Properties predicted by machine learning for possibly hypothetical materials (not simulated directly):

According to ML-r2SCAN, the Pd<sub>2</sub>Cu (001) surface (No. 139) has a work function of 5.02 eV.

According to ML-r2SCAN, the N_Ta + Ta_N antisite pair in TaN (No. 225) (charge: 0) has a total energy change on exchanging the positions of two nearby atoms of 8.51 eV.

According to ML-RPBE, the (103) surface of Au5CoGa2 (I-4) has a DFT (RPBE) adsorption energy for N* of 1.11 eV.

According to ML-r2SCAN, a-(SnO<sub>2</sub>)<sub>0.78</sub>(Ga<sub>2</sub>O<sub>3</sub>)<sub>0.116</sub>(Al<sub>2</sub>O<sub>3</sub>)<sub>0.061</sub>(In<sub>2</sub>O<sub>3</sub>)<sub>0.043</sub> (remark: a learned potential made the glass) has a static dielectric constant of 13.8.

According to ML-r2SCAN, GdMoO4F (C2/m) (remark: without LO-TO splitting) has a highest-frequency Γ mode without LO–TO splitting of 972 cm-1.

At the ML-r2SCAN level, the Mg<sub>2</sub>Pt (110) surface (No. 227) shows a surface energy σ of 1.18 J/m².

According to ML-r2SCAN, CuHf<sub>3</sub>Ge<sub>2</sub> (No. 129) has a bulk modulus B of 139 GPa.

According to ML-r2SCAN+rVV10, BaAg<sub>2</sub>SnS<sub>4</sub> (No. 121) has an estimated bandgap energy of 0.74 eV.

At the ML-HSEsol level, CaMgS<sub>2</sub> (No. 122) (remark: without LO-TO splitting) shows a highest-frequency Γ mode without LO–TO splitting of 354 cm-1.

At the ML-r2SCAN on a learned potential's paths level, migration of the Rh interstitial in Ti<sub>3</sub>Rh<sub>12</sub>Zn (No. 123) (path: the easiest) shows an activation energy for migration of 0.46 eV.

At the ML-r2SCAN+rVV10 level, Hf3TiVSe10 (R-3m) shows a G of 19.1 GPa.

According to an ML model of the study of adsorption in HSE06+D4 (starting from r2SCAN's structures), the CaP<sub>10</sub>O<sub>10</sub>S<sub>6</sub> (510) surface (No. 15) has a HSE06+D4 adsorption energy of hydrogen of 0.31 eV.

At the ML model of a learned potential level, amorphous Si81Ti19 oxide shows a ρ of 2.34 g cm⁻³.

At the ML-r2SCAN level, Bi2Ag2Ga (C2/m) shows a formation energy from the elements of 0.10 eV/atom.

According to ML-r2SCAN+rVV10, Al7Tl4Ga3As14 (P21/m) has a G of 32.0 GPa.

At the ML-r2SCAN level, V<sub>3</sub>W (No. 225) shows a formation energy from the elements of -0.04 eV/atom.

According to ML-r2SCAN, tantalum containing dissolved lithium at 550 kelvin has a grain boundary segregation free energy of -0.89 eV.

At the ML-r2SCAN+rVV10 with HSE06 band edges level, Ag<sub>2</sub>F (10-10)/MgSiN<sub>2</sub> (010) (remark: this method failed a lab check) shows an E<sub>c</sub> − E<sub>F</sub> at the interface of 3.91 eV.

At the ML-r2SCAN+rVV10 level, Li3AlBi2 (Ibam) shows an estimated bandgap energy of 0.32 eV.

At the ML-r2SCAN level, the NaNpSe<sub>2</sub> (210) surface (No. 218) shows a surface energy σ of 0.60 J/m².

According to ML-r2SCAN+rVV10, TlPrGe<sub>2</sub>Te<sub>6</sub> (No. 146) has a formation energy from the elements of -0.49 eV/atom.

According to ML-r2SCAN+rVV10, averaged at 300 K, BaY2S4 (Pnma) has an average effective mass of holes of 1.01 m0.

According to ML-r2SCAN+rVV10, Ru(0001) on CaMoO4(001) (scheelite structure) (remark: this method failed a lab check) has a work of separation (WoS) of 1.10 J/m².

According to an ML model of the study of a defect (r2SCAN+rVV10, against HSE06's band edges), a substitutional Se impurity at the O site (Se<sub>O</sub>) in GaOBr (No. 29) (remark: further charges may be stable) has a defect formation enthalpy at mid-gap E<sub>F</sub> under the growth conditions most favourable to the defect of 0.94 eV.